Estimates for ideal, clean interfaces

Task: estimate the estimated r²SCAN+rVV10 result for a Ni(110) (Fm3̄m)/Cu₂MgSiS₄(010) (Pmn2₁) stack (remark: this method failed a lab check: work of separation).
Answer: work of separation 1.72 J/m²

Q: What does estimated r²SCAN+rVV10 give for a Sr(111)/rock salt-type LiF(001) stack (remark: this method failed a lab check: a work of adhesion's change between two substrates)?
A: The work of separation is 0.24 J/m².

Q: What does estimated r²SCAN+rVV10 give for a Na(110) (Im3̄m)/La₂GeI₂(0001) (R3̄m) stack (remark: this method failed a lab check: work of separation)?
A: The work of separation is 0.39 J/m².

Task: estimate the estimated r²SCAN+rVV10 result for a TiAl(101)/SiC(101̄0) (4H type) stack (remark: this method failed its lab check).
Answer: work of separation 3.25 J/m²

Task: estimate the estimated r²SCAN+rVV10 result for a LaMg₃(111) (Fm3̄m)/RbLaSe₂(0001) (R3̄m) stack (remark: this method failed a lab check: work of separation).
Answer: work of separation 0.45 J/m²

Task: estimate the estimated r²SCAN+rVV10 result for a BaI₂(100) (Pnma)/ZrO₂(110) (Fm3̄m) stack.
Answer: work of separation 0.43 J/m²

Task: estimate the estimated r²SCAN+rVV10 result for a LaSn₃(100) (Pm3̄m)/SiO₂(100) (P4₁2₁2) stack (remark: this method failed a lab check: work of separation).
Answer: work of separation 2.32 J/m²

Q: What does estimated r²SCAN+rVV10 give for an YCu₅(0001) (P6/mmm)/AuSn(0001) (P6₃/mmc) stack?
A: The work of separation is 2.78 J/m².

Q: What does estimated r²SCAN+rVV10 give for a CuZn(110)/TiSi₂(111) (C49 type) stack (remark: this method has passed no lab check, and failed one on pairs that react)?
A: The work of separation is 2.31 J/m².

Q: What does estimated r²SCAN+rVV10 give for Fm-3m PtIn2(110) on Pbcn AlTaO4(010) (remark: this method failed a lab check: work of separation)?
A: The work of separation is 0.87 J/m².

Q: What does estimated r²SCAN+rVV10 give for R-3m BaTiF6(01-12) on Fd-3m C(100)?
A: The work of separation is 0.38 J/m².

Task: estimate the estimated r²SCAN+rVV10 result for a GaN(0001)A (P6₃mc)/ZnS(101̄0) (P6₃mc) stack.
Answer: work of separation 1.06 J/m²

Task: estimate the estimated r²SCAN+rVV10 result for a ZrSi₂(001) (Cmcm)/NiSi₂(110) (Fm3̄m) stack.
Answer: work of separation 2.13 J/m²

Q: What does estimated r²SCAN+rVV10 give for Im-3m W(100) on P63/mmc Be(10-11)?
A: The work of separation is 4.45 J/m².

Q: What does estimated r²SCAN+rVV10 give for Pm-3m BaMoO3(110) on R-3c Zr3O(0001)?
A: The work of separation is 3.24 J/m².

Task: estimate the estimated r²SCAN+rVV10 result for a BaCu₂Se₂(100) (Pnma)/KTaO₃(110) (Pm3̄m) stack.
Answer: work of separation 1.4 J/m²